Surrogate-model predictions

{"compound": "hexagonal Zr(0001)/hexagonal LaGa2(10-12) junction", "method": "ML-predicted r2SCAN+rVV10", "work of separation [J/m²]": 2.61}
{"compound": "ζ-Fe2N-type W2C(010)/rhombohedral Al2O3(01-12) junction", "method": "ML-predicted r2SCAN+rVV10", "remark": "this method failed a lab check: work of separation", "work of separation [J/m²]": 2.86}
{"compound": "MAX-phase Ti2GaN(0001)/orthorhombic ZrPtGe(001) junction", "method": "ML-predicted r2SCAN+rVV10", "work of separation [J/m²]": 4.65}
{"compound": "SrMoO3(110) covered by Ta(110)", "method": "ML-predicted r2SCAN+rVV10", "remark": "this method has passed no lab check, and failed one on pairs that react", "work of separation [J/m²]": 3.02}
{"compound": "Cu3Au-type VIr3(110)/rutile-type RuO2(100) junction", "method": "ML-predicted r2SCAN+rVV10", "work of separation [J/m²]": 3.46}
{"compound": "cubic Mg2Sn(110)/SiO2(100) (P41212) junction", "method": "ML-predicted r2SCAN+rVV10", "work of separation [J/m²]": 2.64}
{"compound": "cubic FeRh(111)/CrB-type TaB(010) junction", "method": "ML-predicted r2SCAN+rVV10", "work of separation [J/m²]": 4.72}
{"compound": "orthorhombic BaPdS2(010)/tetragonal BaCu2O2(100) junction", "method": "ML-predicted r2SCAN+rVV10", "work of separation [J/m²]": 0.95}
{"compound": "bct In(001)/rhombohedral Al2O3(0001) junction", "method": "ML-predicted r2SCAN+rVV10", "remark": "this method failed a lab check: work of separation", "work of separation [J/m²]": 0.84}
{"compound": "B2 LiTl(110)/sillenite-type Bi12GeO20(100) junction", "method": "ML-predicted r2SCAN+rVV10", "remark": "this method failed a lab check: work of separation", "work of separation [J/m²]": 1.24}
{"compound": "hexagonal LiPd(10-10)/cubic MgRh2O4(100) junction", "method": "ML-predicted r2SCAN+rVV10", "remark": "this method failed a lab check: work of separation", "work of separation [J/m²]": 2.96}
{"compound": "cubic SiGe(110)/chalcopyrite MgGeP2(110) junction", "method": "ML-predicted r2SCAN+rVV10", "work of separation [J/m²]": 2.33}
{"compound": "Pm-3m BaSnO3(100) on Fd-3m Co3O4(100)", "method": "ML-predicted r2SCAN+rVV10", "work of separation [J/m²]": 2.24}
{"compound": "cubic PbF2(111)/cubic Rb2SnCl6(111) junction", "method": "ML-predicted r2SCAN+rVV10", "work of separation [J/m²]": 0.34}
{"compound": "cubic YP(100)/tetragonal BaNb4O6(001) junction", "method": "ML-predicted r2SCAN+rVV10", "work of separation [J/m²]": 1.71}
{"compound": "monoclinic TaSe3(10-1)/rhombohedral PtTe(0001) junction", "method": "ML-predicted r2SCAN+rVV10", "work of separation [J/m²]": 0.32}
{"compound": "P4/mcc NbTe4(110) on I-42d AgAlTe2(101)", "method": "ML-predicted r2SCAN+rVV10", "remark": "this method failed a lab check: work of separation", "work of separation [J/m²]": 0.3}
{"compound": "Pm-3m Pd3Sn(111) on Fm-3m Rh2P(110)", "method": "ML-predicted r2SCAN+rVV10", "work of separation [J/m²]": 2.71}
{"compound": "trigonal SiTe2(10-10)/face-centered cubic Pd(111) junction", "method": "ML-predicted r2SCAN+rVV10", "work of separation [J/m²]": 2.47}
{"compound": "YVO4(100) covered by CuZn(110)", "method": "ML-predicted r2SCAN+rVV10", "remark": "this method failed a lab check: a work of adhesion's change between two substrates", "work of separation [J/m²]": 0.57}
{"compound": "D03 LaMg3(110)/rhombohedral Al2O3(01-12) junction", "method": "ML-predicted r2SCAN+rVV10", "remark": "this method failed a lab check: work of separation", "work of separation [J/m²]": 1.3}
{"compound": "Pmmn CuTe(001) on Pm-3n V3Si(111)", "method": "ML-predicted r2SCAN+rVV10", "work of separation [J/m²]": 2.38}
{"compound": "cubic CsH(100)/β-Li3Sb(100) junction", "method": "ML-predicted r2SCAN+rVV10", "work of separation [J/m²]": 0.8}
{"compound": "orthorhombic CuSe2(001)/wurtzite-stannite Cu2CdSiS4(010) junction", "method": "ML-predicted r2SCAN+rVV10", "remark": "this method failed a lab check: work of separation", "work of separation [J/m²]": 0.62}